Learned estimates of DFT results for real and hypothetical materials.

Task: estimate the ML-DFT (r2SCAN) result for Cu$_4$MgSi$_2$ (Cm).
Answer: bulk elastic modulus 119 GPa

Q: What does ML-DFT (PBEsol) give for the (10-1) BiAgPd$_3$ surface (P2$_1$/m)?
A: The work function Φ is 4.51 eV.